{"compound": "Y5Cd3", "space_group": "#140", "method": "ML-r2SCAN meta-GGA", "bare plasma frequency ωpl [eV]": 1.88}
{"compound": "ZrTa14W", "space_group": "#65", "method": "ML-r2SCAN meta-GGA", "bare plasma frequency ωpl [eV]": 6.58}